## CsAg5Te3 (P42/mnm), Bi on Ag's site
ML-HSE06 hybrid DFT results
remark: further charges may be stable
charge-state transition level (1+/0) referenced to the VBM: 0.45 eV

## IrSbTe (P213), hydrogen interstitial defect
ML-DD-RSH-CAM results
remark: further charges may be stable
charge-state transition level (1+/0) referenced to the VBM: 1.13 eV

## Hf3Ni4Bi4 (I-42m), oxygen replacing bismuth
ML-DD-RSH-CAM results
remark: further charges may be stable
charge-state transition level (1+/0) referenced to the VBM: 0.09 eV

## strontium yttrium oxide (SrY2O4) (Fd-3m), carbon replacing oxygen
ML-HSE06 hybrid DFT results
remark: further charges may be stable
charge-state transition level (1+/0) referenced to the VBM: 2.73 eV

## Na3AgO2 (Ibam), magnesium replacing sodium
ML-r²SCAN with HSE06 band edges results
remark: further charges may be stable
charge-state transition level (1+/0) referenced to the VBM: 2.03 eV

## Ho2ScGaIr2O4 (R-3), Ir vacancy
ML-DD-RSH-CAM results
remark: further charges may be stable; 4f levels left out
charge-state transition level (1+/0) referenced to the VBM: 0.65 eV

## zinc-blende aluminum nitride, nitrogen vacancy defect
ML-DD-RSH-CAM results
remark: further charges may be stable
charge-state transition level (1+/0) referenced to the VBM: 4.86 eV

## B18H16S2 (P21/c), fluorine replacing sulfur
ML-HSE06 hybrid DFT results
remark: further charges may be stable
charge-state transition level (1+/0) referenced to the VBM: 2.04 eV